Estimates for ideal, clean interfaces

* Mo3Ga(110)/Nb4O5(100): ML-r2SCAN+rVV10 work of separation W_sep 4 J/m^2
* Cmcm TiSi2(010) on Fm-3m HfO2(110): ML-r2SCAN+rVV10 (remark: this method failed a lab check: work of separation) work of separation W_sep 2.6 J/m^2
* I4/mcm Zr2Si(001) on P4/nmm LaSF(001): ML-r2SCAN+rVV10 (remark: this method failed a lab check: work of separation) work of separation W_sep 2.2 J/m^2
* Nb(110)/TaB(010): ML-r2SCAN+rVV10 work of separation W_sep 5.6 J/m^2